ML estimates (not first-principles results)

Calculations on triclinic Li₄Ni₃Sn(AsO₄)₄ [P1, #1] with ML-HSE06, on the structure from r2SCAN+U, of the electrons alone, at long wavelengths yield an index of refraction of 1.80. With ML-r2SCAN shifted to the HSE06 gap, we obtain for trigonal LiBiZnF₆ [P3̄1c, #163] a n(E ⊥ c) at 589 nm of 1.65.